## CaF2(110)/Zn2V2O7(110) interface
ML-r2SCAN+rVV10 results
remark: this method failed a lab check
work of separation: 0.82 J/m²

## ZnTe(110)/Ag2SO4(111) interface, lattice match 2
ML-r2SCAN+rVV10 results
remark: this method failed a lab check
work of separation: 0.68 J/m²

## MoP2(010)/NbTe2(20-1) interface
ML-r2SCAN+rVV10 results
remark: this method failed a lab check
work of separation: 0.45 J/m²

## Pm-3m ScPd3(110) on Pm-3m SrZrO3(100)
ML-r2SCAN+rVV10 results
remark: this method failed a lab check
work of separation: 2.05 J/m²